Estimates for ideal, clean interfaces

Ti(0001)/tetragonal zirconia-type HfO2(001) stack by ML-r²SCAN+rVV10 (remark: this method failed a lab check: a work of adhesion's change between two substrates) => reversible work per unit area to separate the interface into two free surfaces 3.07 J/m²
Fm-3m CoSi2(110)/R-3c LaAlO3(11-20) by ML-r²SCAN+rVV10 (remark: this method failed a lab check: work of separation) => work per unit area to separate the interface into two free surfaces 1.78 J/m²
R-3m Pt2Te3(0001) on P6/mmm SrPd5(10-10) by ML-r²SCAN+rVV10 => work per unit area to separate the interface into two free surfaces 1.72 J/m²
Cmc21 Si2N2O(100) on R-3c LaAlO3(10-11) by ML-r²SCAN+rVV10 => work per unit area to separate the interface into two free surfaces 3.68 J/m²
NiAl(110)/Ta2Si(101) stack by ML-r²SCAN+rVV10 (remark: this method has passed no lab check, and failed one on pairs that react) => reversible work per unit area to separate the interface into two free surfaces 3.62 J/m²
Fm-3m TaC(100)/P4/nmm Bi2OS2(001) by ML-r²SCAN+rVV10 (remark: this method failed a lab check: work of separation) => work per unit area to separate the interface into two free surfaces 0.74 J/m²
Pm-3m CsPbCl3(100)/P4/nmm CaHCl(001) by ML-r²SCAN+rVV10 => work per unit area to separate the interface into two free surfaces 0.29 J/m²
Ia-3 Tm2O3(110)/P63/mmc WSe2(0001) by ML-r²SCAN+rVV10 => work per unit area to separate the interface into two free surfaces 0.43 J/m²